These calculated values have been blurred a little, so none is exact

## wurtzite GaN in #186, nearest-neighbor H_i–Fe_Ga pair
approximate HSE results
E_bind (Fermi energy at mid-gap, positive means attraction): 0.63 eV

## HfO2 in Pca21, C on O's site next to a vacancy of O
approximate HSE results
(0/2-) thermodynamic transition level above the valence band edge: 4.5 eV

## corundum (Al2O3), nearest-neighbor V_O–Ge_Al pair
approximate HSE results
remark: Ge_Al–v_O can rearrange into a lower defect
(0/-) thermodynamic transition level above the valence band edge: 6.06 eV

## ordered Hf0.5Zr0.5O2 in #7, nearest-neighbor Ga_Hf–F_O pair, an ordered alloy
approximate HSE results
E_bind (Fermi energy at mid-gap, positive means attraction): 0.21 eV

## 4H-CSi, nearest-neighbor O_C–C_Si pair
approximate HSE results
(2+/+) thermodynamic transition level above the valence band edge: 1.4 eV

## h-BN in #194, nearest-neighbor V_N–C_B pair
approximate HSE results
remark: C_B–v_N can rearrange into a lower defect
(0/2-) thermodynamic transition level above the valence band edge: 3.88 eV